Q: What does ML-DFT (r2SCAN) give for V2WPt5 [I4/mmm]?
A: The estimated band gap including spin-orbit coupling is 0.0 eV.

Task: estimate the ML-GW (G0W0@r2SCAN) result for Fe2Sc2O5 [P-1].
Answer: estimated band gap including spin-orbit coupling 2.1 eV

Task: estimate the ML-r2SCAN+rVV10 result for ZnTe2F10 [I41cd].
Answer: estimated band gap including spin-orbit coupling 5.2 eV

Task: estimate the ML-DFT (r2SCAN) result for In3CoSn3 [C2/m].
Answer: estimated band gap including spin-orbit coupling 0.0 eV

Q: What does ML-hybrid DFT (HSE06) give for LiMgH3 [Pmma]?
A: The estimated band gap including spin-orbit coupling is 4.3 eV.

Task: estimate the ML-hybrid DFT (HSE06) result for CsErHgTe3 [P-1] (remark: 4f levels left out).
Answer: estimated band gap including spin-orbit coupling 1.5 eV

Q: What does ML-DFT (r2SCAN) give for NaPtCe2Co4 [Cmcm]?
A: The estimated band gap including spin-orbit coupling is 0.0 eV.

Q: What does ML-DFT (r2SCAN) give for Sr3Pb2O7 [R3m]?
A: The estimated band gap including spin-orbit coupling is 1.1 eV.

Task: estimate the ML-r2SCAN+rVV10 result for InGa5S6 [Cm].
Answer: estimated band gap including spin-orbit coupling 1.9 eV

Q: What does ML-hybrid DFT (HSE06) give for CuMgRhF6 [P4_2nm]?
A: The estimated band gap including spin-orbit coupling is 1.5 eV.

Q: What does ML-DFT (r2SCAN) give for Ti2Fe2CoIrAg2 [C2]?
A: The estimated band gap including spin-orbit coupling is 0.0 eV.

Q: What does ML-DFT (r2SCAN) give for Ca2CoAuSi [P4/mmm]?
A: The estimated band gap including spin-orbit coupling is 0.0 eV.

Task: estimate the ML-r2SCAN+rVV10 result for Ag2SeO3 [C2/m].
Answer: estimated band gap including spin-orbit coupling 2.0 eV

Task: estimate the ML-hybrid DFT (HSE06) result for C6H6N2O8U [Pc].
Answer: estimated band gap including spin-orbit coupling 3.9 eV

Task: estimate the ML-DFT (r2SCAN) result for CaNi2Al5 [P4/mbm].
Answer: estimated band gap including spin-orbit coupling 0.0 eV

Q: What does ML-DFT (r2SCAN) give for Nb3Mg2Mo [Cmmm]?
A: The estimated band gap including spin-orbit coupling is 0.0 eV.